Surrogate-model predictions

compound	case	method	result
diamond	Co on the C sublattice with the Li interstitial as its nearest neighbour	ML-estimated HSE06	binding energy for E_F pinned at the conduction band's bottom 2.44 eV
wurtzite ZnO	complex of substitutional Nb on the Zn site and one Ag atom in place of a host Zn atom at nearest-neighbour separation	estimated HSE06	binding energy associated with Ag_Zn(-1) + Nb_Zn(+1) → Ag_Zn–Nb_Zn(0) 0.66 eV
zinc-blende InP	Ba in place of one In atom paired with Be at an In site	surrogate HSE06	binding energy of the neutral pair 1.09 eV
wurtzite AlN	single N interstitial and Ta at a site normally held by Al side by side	ML-estimated HSE06	reaction energy gain for Ta_Al(-1) + N_i(-1) → Ta_Al–N_i(-2) 2.98 eV